Learned estimates of DFT results for known or invented materials

We ran ML-r²SCAN on a crystalline Os electrode on ZrO2 (remark: a learned potential made the glass) and found that its unrelaxed Wad is 1.74 J/m^2.
When Sr2CaRuO6 in P3, no. 143 is calculated with ML-PBEsol, the modulus of rigidity is 39.6 GPa.